ML-r²SCAN+rVV10 with HSE06 band edges predicts that hexagonal SrCuAs(11-20) on orthorhombic ThSe2(001) has a valence band offset (SrCuAs relative to ThSe2) of 1.06 eV.